monoclinic Na2PaV5Mo3O16 in C2/m / ML-HSE06 hybrid DFT / predicted band gap: 1.1 eV
monoclinic La3NbAlFe4Co4 in C2 / ML-HSE06 hybrid DFT / predicted band gap: 0.0 eV
monoclinic Tl2PbSnCl6 in P21/c / ML-HSE06 hybrid DFT / predicted band gap: 2.9 eV
rhombohedral TbMnS2 in R-3m / ML-HSE06 hybrid DFT (remark: 4f levels left out) / predicted band gap: 0.2 eV